Estimated by a model fitted to DFT

surrogate hybrid DFT (HSE06) gives B on C's site next to interstitial O in 3C-SiC in F-43m (remark: shallow levels aren't counted) an acceptor level (0/-) above E_v of 1.8 eV.